Estimated by a model fitted to DFT

ML-HSE06 gives Fe substituting for Zr adjacent to one F atom in an interstitial position in monoclinic ZrO2 (P21/c) (remark: shallow levels aren't counted) a +1/0 charge-state transition energy above the VBM of 0.77 eV.